Surrogate-model predictions

ML-predicted HSE06 gives Te on Si's site next to interstitial Na in diamond cubic Si a binding energy in the neutral charge state of 0.41 eV.